Machine-learning estimates, not calculations

formula	case	theory	remark	result
monoclinic HfO2	one Cu atom in an interstitial position directly beside interstitial N	estimated HSE06	shallow levels aren't counted	transition level for +3/+2 relative to the VBM 1.9 eV
zinc-blende SiC	Zn-on-C substitution with the Be_C substitutional defect as its nearest neighbour	ML-predicted HSE06	-	neutral complex dissociation energy 2.06 eV
zinc-blende GaSb	Hf_Ga-Li_i pair	surrogate HSE06	-	binding energy at E_F = the valence band's top -0.18 eV
CuAu-type GaInAs2	Sc replacing In complexed with vanadium in an interstitial position, atomically ordered alloy	ML-HSE06	-	pair binding energy (Fermi level in the middle of the gap, isolated defects minus complex) 0.19 eV
silicon	iron interstitial paired with an extra, interstitial lithium atom	estimated HSE06	-	binding energy (positive if they attract) (Fe_i(+1) + Li_i(+1) → Fe_i–Li_i(+2)) -0.25 eV
zinc-blende GaAs	interstitial Fe atom and Ge substituting for Ga on neighbouring sites	ML-predicted HSE06	-	binding energy (attraction positive) for Ge_Ga(+1) + Fe_i(+1) → Ge_Ga–Fe_i(+2) -0.37 eV
monoclinic ZrO2	Si on the O sublattice adjacent to W substituting for Zr	ML-predicted HSE06	-	binding energy with pair and constituents neutral 2.52 eV
zircon (ZrSiO4)	single Mg atom replacing Si and a single Fe interstitial side by side	estimated HSE06	-	fixed-charge binding energy for Mg_Si(0) + Fe_i(+3) → Mg_Si–Fe_i(+3) 1.43 eV
zinc-blende ZnS	+2 state of W(i)	ML-r2SCAN	-	energy barrier for diffusion (excluding formation) 1.01 eV
TiC	Cl_Ti + V_Ti complex, rock-salt	ML-predicted r2SCAN	-	migration energy 4.86 eV
bixbyite Sc2O3	interstitially diffusing Co in the 0 charge state	ML-estimated r2SCAN	-	migration enthalpy 0.96 eV
bulk 2H-MoS2	complex of a N_S substitution and Sc replacing a Mo atom	surrogate HSE06	shallow levels aren't counted	-2/-3 level below the conduction band minimum 0.18 eV